Estimates for ideal, clean interfaces

| formula | theory | remark | separation work [J/m^2] |
|---|---|---|---|
| GeSb2Te4(0001) with a SrAg5(0001) overlayer | estimated r2SCAN+rVV10 | this method failed a lab check: work of separation | 0.98 |
| Fm-3m NbC(100) on I4/mmm OsAl2(001) | estimated r2SCAN+rVV10 | this method failed a lab check: work of separation | 3.78 |